# Predictions of a model fitted to DFT

When LaMg3P3 [#194] is calculated with ML-r2SCAN, the effective mass of electrons is 0.53 mₑ.
When K2Ac2Ti3O10 [Pc] is calculated with ML-r2SCAN (remark: without LO-TO splitting), the highest-frequency Γ mode without LO–TO splitting is 820 cm-1.